Machine-learning estimates, not calculations

ML-predicted HSE06 predicts that beryllium at a hafnium site next to a lithium atom at an interstitial site in baddeleyite-type HfO2 (remark: shallow levels aren't counted) has a E(+2/+1) − E_VBM of 0.4 eV.